Q: What does ML-DFT (r2SCAN) give for TaRh5In4 (P4/mmm)?
A: The ρλ along the worst axis is 17.4 ×10⁻¹⁶ Ω m².

Q: What does ML-DFT (r2SCAN) give for rhombohedral Ag8Cu7InSi (R-3m)?
A: The ρλ along the worst axis is 13.9 ×10⁻¹⁶ Ω m².

Task: estimate the ML-DFT (r2SCAN) result for tetragonal OPt2Sc (P4/mmm).
Answer: ρλ along the worst axis 31.7 ×10⁻¹⁶ Ω m²

Q: What does ML-DFT (r2SCAN) give for Sc5Ta2Ti7N13 (C222)?
A: The ρλ along the worst axis is 15.8 ×10⁻¹⁶ Ω m².

Q: What does ML-DFT (r2SCAN) give for Sr4Ca2Ga3PPd3 (P-4m2)?
A: The ρλ along the worst axis is 80 ×10⁻¹⁶ Ω m².

Task: estimate the ML-DFT (r2SCAN) result for rhombohedral La2Cu15Al2 intermetallic (R-3m).
Answer: ρλ along the worst axis 17.9 ×10⁻¹⁶ Ω m²

Q: What does ML-DFT (r2SCAN) give for Y3Ag4IrPdRu8 (Pm)?
A: The ρλ along the worst axis is 46.9 ×10⁻¹⁶ Ω m².

Q: What does ML-DFT (r2SCAN) give for orthorhombic B8Ge2Sc5 (Imm2)?
A: The ρλ along the worst axis is 35.3 ×10⁻¹⁶ Ω m².

Q: What does ML-DFT (r2SCAN) give for YPt2In7 (I4/mmm)?
A: The ρλ along the worst axis is 25.9 ×10⁻¹⁶ Ω m².

Task: estimate the ML-DFT (r2SCAN) result for Hf3Co10As6Pt5 (P-42m).
Answer: ρλ along the worst axis 67 ×10⁻¹⁶ Ω m²

Task: estimate the ML-DFT (r2SCAN) result for Pd12PtZn3 (P3m1).
Answer: ρλ along the worst axis 14.3 ×10⁻¹⁶ Ω m²

Q: What does ML-DFT (r2SCAN) give for Mg2Nb3Al6Zn17C12 (Pnma)?
A: The ρλ along the worst axis is 262 ×10⁻¹⁶ Ω m².

Q: What does ML-DFT (r2SCAN) give for NbCo3 (R-3m)?
A: The ρλ along the worst axis is 19.5 ×10⁻¹⁶ Ω m².

Q: What does ML-DFT (r2SCAN) give for monoclinic nickel rhodium phosphide Ni2RhP2 (C2/m)?
A: The ρλ along the worst axis is 18.3 ×10⁻¹⁶ Ω m².

Task: estimate the ML-DFT (r2SCAN) result for Ni2GeSi (P21/m).
Answer: ρλ along the worst axis 15.4 ×10⁻¹⁶ Ω m²

Q: What does ML-DFT (r2SCAN) give for tetragonal nickel aluminum nitride Ni7AlN2 (I4/mmm)?
A: The ρλ along the worst axis is 18.2 ×10⁻¹⁶ Ω m².

Task: estimate the ML-DFT (r2SCAN) result for V10Si6C (P-31m).
Answer: ρλ along the worst axis 18.5 ×10⁻¹⁶ Ω m²

Q: What does ML-DFT (r2SCAN) give for monoclinic Pd5W2Cu5 intermetallic (C2/m)?
A: The ρλ along the worst axis is 26.7 ×10⁻¹⁶ Ω m².

Task: estimate the ML-DFT (r2SCAN) result for tetragonal barium palladium iron germanide Ba2PdFe4Ge3 (P-4m2).
Answer: ρλ along the worst axis 98 ×10⁻¹⁶ Ω m²

Q: What does ML-DFT (r2SCAN) give for tetragonal Fe2NbAl intermetallic (P4/mmm)?
A: The ρλ along the worst axis is 36.9 ×10⁻¹⁶ Ω m².

Task: estimate the ML-r2SCAN+rVV10 result for monoclinic As2La4RhS (P2/m).
Answer: ρλ along the worst axis 39.3 ×10⁻¹⁶ Ω m²

Q: What does ML-DFT (r2SCAN) give for tetragonal SrPtAl intermetallic (P4/nmm)?
A: The ρλ along the worst axis is 55 ×10⁻¹⁶ Ω m².

Q: What does ML-DFT (r2SCAN) give for monoclinic Ba2Sr8Zn intermetallic (C2/m)?
A: The ρλ along the worst axis is 72 ×10⁻¹⁶ Ω m².

Q: What does ML-DFT (r2SCAN) give for monoclinic magnesium niobium copper germanide Mg3Nb5Cu3Ge3 (Pm)?
A: The ρλ along the worst axis is 54 ×10⁻¹⁶ Ω m².